According to ML-DD-RSH-CAM, a Ge_O center in MnSi2B2O8 in P-3 (remark: further charges may be stable) has a (0/-) charge transition level above the VBM of 5.4 eV. According to ML-r2SCAN+rVV10 with HSE06 band edges, an As_Se center in ScSbSe3 in P2_1/m (remark: further charges may be stable) has a (0/-) charge transition level above the VBM of 0.0 eV. According to ML-HSE06 hybrid DFT, a Ru_i center in RbNa2RuO3 in Pmmn (remark: further charges may be stable) has a (0/-) charge transition level above the VBM of 2.2 eV. According to ML-HSE06 hybrid DFT, a B_Sb center in Mg8B5Sb10I in Imma (remark: further charges may be stable) has a (0/-) charge transition level above the VBM of 0.3 eV.